# A fitted model's guesses for materials that may not exist (not first-principles results)

| formula | symmetry | system | functional | remark | result |
|---|---|---|---|---|---|
| YZnAsO | P4/nmm | interstitial H, in the growth that favours it most | ML-r2SCAN with HSE06 band edges | further charges may be stable | energy of defect formation with the Fermi level at the gap centre 1.7 eV |
| film of largely disordered Al₃Lu on amorphous HfO₂ | - | - | ML-DFT-r2SCAN | a learned potential made the glass; this method failed a lab check | WF_eff 3.5 eV |
| Ba₂Ti₃MoAu₃F₂₆ | P2₁ | - | ML-r2SCAN+U and HSE06 | - | optical dielectric constant 2.6 |
| ZrSiO₄(100)/NiAl(110) interface | - | - | ML-r2SCAN+rVV10 with HSE06 band edges | - | electron barrier height 1.8 eV |
| Cd(10-10) contact to 1L-SnS | - | - | ML-r2SCAN+rVV10 with HSE06 band edges | this method failed a lab check | electron barrier height 0.8 eV |
| GeSiS₃ | P2₁/c | As_Ge center | ML-r2SCAN+rVV10 with HSE06 band edges | further charges may be stable | acceptor ionization energy (0/−) 1.6 eV |
| amorphous La66Mo34 oxide | - | - | ML-r2SCAN+rVV10 | a learned potential made the glass | Young's modulus (Y) 66 GPa |
| GaTe₂S₄F₃ | C2/c | - | ML-G0W0 with spin-orbit coupling | - | predicted electronic band gap 2.4 eV |